Machine-learning estimates, not calculations

compound & functional & remark & work of separation [J m⁻²] \\
\hline
hexagonal NbN(10-10) with a ScAl$_{3}$(110) overlayer & surrogate r2SCAN+rVV10 & - & 2.77 \\
Rh(001) on V-ended V3Si(001) (A15 structure) & surrogate r2SCAN+rVV10 & this method has passed no lab check, and failed one on pairs that react & 5.82 \\
LaPb$_{3}$(100) with a Na(110) overlayer & surrogate r2SCAN+rVV10 & - & 1.04 \\
In(001) with a PdCoO$_{2}$(01-12) overlayer & surrogate r2SCAN+rVV10 & - & 1.61 \\
P63/mmc Os(0001) on C2/m Pt3Si(11-1) & surrogate r2SCAN+rVV10 & - & 4.77 \\
P6/mmm LaGa2(0001) on Pnma SrV2O6(100) & surrogate r2SCAN+rVV10 & this method failed a lab check: work of separation & 2.12 \\
MgS(100) with an Al(110) overlayer & surrogate r2SCAN+rVV10 & this method failed a lab check: work of separation & 0.42 \\
Ge$_{2}$ON$_{2}$(100) with a Hf$_{5}$Al$_{3}$N(10-10) overlayer & surrogate r2SCAN+rVV10 & this method failed a lab check: work of separation & 3.45 \\
Ni$_{3}$Ge(111) with a VTc(100) overlayer & surrogate r2SCAN+rVV10 & - & 4.44 \\
TiO$_{2}$(110) (P4$_{2}$/mnm) with a cubic HfO$_{2}$(111) overlayer & surrogate r2SCAN+rVV10 & - & 0.61 \\
Ba$_{2}$HfS$_{4}$(001) with a Nb$_{3}$Ge(110) overlayer & surrogate r2SCAN+rVV10 & this method failed a lab check: work of separation & 1.43 \\
Fd-3m SrPd2(110) on C2/m Ga4GeO8(20-1) & surrogate r2SCAN+rVV10 & this method failed a lab check: work of separation & 1.44 \\
TaC(100) with a NbIr$_{3}$(100) overlayer & surrogate r2SCAN+rVV10 & - & 3.83 \\
Fd-3m ZnAl2S4(100) on P21 HfZrO4(001) [ferroelectric hafnia (100)] & surrogate r2SCAN+rVV10 & - & 0.95 \\
GaF$_{3}$(01-12) with an Au(111) overlayer & surrogate r2SCAN+rVV10 & this method failed a lab check: work of separation & 0.46 \\
CaO(100) with a tetragonal YSi$_{2}$(001) overlayer & surrogate r2SCAN+rVV10 & this method failed a lab check: work of separation & 0.8 \\
OsAl$_{2}$(001) with a TaNi$_{2}$(001) overlayer & surrogate r2SCAN+rVV10 & this method failed a lab check: work of separation & 4.88 \\
rhombohedral BaTiO$_{3}$(11-20) with a Ca$_{3}$PN(110) overlayer & surrogate r2SCAN+rVV10 & - & 0.83 \\
MgPSe$_{3}$(0001) with a ZrC(100) overlayer & surrogate r2SCAN+rVV10 & this method failed a lab check: work of separation & 0.6 \\
BaZrO$_{3}$(110) with a NiMnSb(110) overlayer & surrogate r2SCAN+rVV10 & this method failed a lab check: work of separation & 1.9 \\
F-43m NiMnSb(110) on C2/m Nb2Se(100) & surrogate r2SCAN+rVV10 & - & 1.84 \\
Ag(111) in contact with scheelite-structured PbWO$_{4}$(001) & surrogate r2SCAN+rVV10 & this method failed a lab check: a work of adhesion's change between two substrates & 0.58 \\
Co$_{2}$FeSi(111) with a Ti$_{3}$Se$_{4}$(10-10) overlayer & surrogate r2SCAN+rVV10 & - & 2.47 \\
AgMg(110) in contact with anti-CdI2-structured Nb$_{2}$C(01−12) & surrogate r2SCAN+rVV10 & this method has passed no lab check, and failed one on pairs that react & 2.24 \\
Re(0001) in contact with molybdenum disilicide-structured WSi$_{2}$(110) & surrogate r2SCAN+rVV10 & this method has passed no lab check, and failed one on pairs that react & 4.78 \\
fcc Co(100) with an YH$_{2}$(110) overlayer & surrogate r2SCAN+rVV10 & - & 2.13 \\
LaSF(001) with a V$_{2}$B$_{3}$(111) overlayer & surrogate r2SCAN+rVV10 & this method failed a lab check: work of separation & 1.26 \\
Im-3m Li(110) on I4/mmm Y2BiO2(103) & surrogate r2SCAN+rVV10 & - & 1.23 \\
SiGe(110) with a Sn$_{2}$S$_{3}$(101) overlayer & surrogate r2SCAN+rVV10 & - & 0.72 \\
HfIr$_{3}$(100) with a NdHg(110) overlayer & surrogate r2SCAN+rVV10 & - & 3.73 \\
CuAu(101) on ReB2(11−20) (rhenium diboride structure) & surrogate r2SCAN+rVV10 & this method has passed no lab check, and failed one on pairs that react & 3.34 \\
SrGeTeO$_{6}$(0001) with a tetragonal MoO$_{2}$(101) overlayer & surrogate r2SCAN+rVV10 & this method failed a lab check: work of separation & 0.63 \\